Estimates, from a fitted model

Each compound, then its ML-estimated band gap [electron-volts]
Ba<sub>2</sub>As<sub>1.3</sub>Sb<sub>0.7</sub>S<sub>5</sub> 1.90
RbSm2CuTe4 1.05
Ga<sub>2</sub>Ba<sub>6</sub>GeS<sub>11</sub> 2.99
HgRbPS<sub>4</sub> 3.02
P<sub>0.4</sub>Si<sub>0.6</sub> 1.30
IrMn<sub>3</sub>S<sub>8</sub> 1.31
SnCs<sub>5</sub>P<sub>3</sub> 1.14
CdCaC<sub>2</sub>O<sub>6</sub> 5.37
CdGd<sub>6</sub>EuGeS<sub>13</sub> 2.41
TlAlS<sub>2</sub> 2.74
Sn<sub>3</sub>Zn<sub>2</sub>Eu<sub>5</sub>GeAs<sub>10</sub> 0.60
K<sub>6</sub>Cd<sub>0.94</sub>Hg<sub>0.06</sub>Te<sub>4</sub> 2.43
Zn<sub>0.8</sub>Ca<sub>0.2</sub>O 3.50
CuGa<sub>0.99</sub>Sn<sub>0.01</sub>S<sub>2</sub> 2.42
Rb2LiBr2I 5.65
Sc₂HgSe₄ 1.01
HoSr<sub>2</sub>SbO<sub>6</sub> 4.09
Cu<sub>0.15</sub>Ag<sub>0.85</sub>AsSe<sub>2</sub> 1.26
Fe<sub>4</sub>Ho<sub>2</sub>Ba<sub>2</sub>O<sub>11</sub> 1.85
Rb<sub>2</sub>AgBiBr<sub>1.1</sub>I<sub>4.9</sub> 1.95
BiHf<sub>2</sub>LiO<sub>6</sub> 3.44
KYbV0.1P1.9O7 3.49
ZrZnSe3 1.27
SiP4Pd6O18 2.38